Q: What does ML-DFT (r2SCAN) give for Hf$_3$NiRu$_2$ (P4/mmm, no. 123)?
A: The vibrational Helmholtz free energy at 600 K is -169 meV per atom.

Task: estimate the ML-r²SCAN+rVV10 result for Ti$_3$S$_4$ (P6$_3$/m, no. 176).
Answer: ρ × λ (worst axis) 80 ×10⁻¹⁶ Ω m²

Q: What does ML-r²SCAN+rVV10 shifted to the HSE06 gap give for Sr$_2$HgS$_3$ (P4$_2$/ncm, no. 138)?
A: The predicted onset energy in excess of the band gap E$_g$ is 0.186 eV.

Q: What does ML-DFT (r2SCAN) give for Fe$_2$Co$_5$Pd (P4mm, no. 99)?
A: The reflectance at a wavelength of 550 nm is 59.0 %.